Estimated by a model fitted to DFT

Task: estimate the ML-r2SCAN result for vacancy-mediated Sb diffusion in Al2O3 (space group C2/m) (θ-phase, on Al's site, paired with a vacancy of Al, charge -1).
Answer: rate-limiting migration barrier 2.96 eV

Task: estimate the estimated HSE06 result for the first-neighbour pair formed by a vacancy left by a missing Hf atom and Li substituting for Hf in HfO2 (space group Pca21) (remark: shallow levels aren't counted).
Answer: -1/-2 ionization level above the VBM 1.77 eV

Q: What does estimated HSE06 give for the B_C-Se_C complex in 4H-SiC (space group P63mc) (remark: shallow levels aren't counted)?
A: The transition level for +1/0 relative to the VBM is 2.85 eV.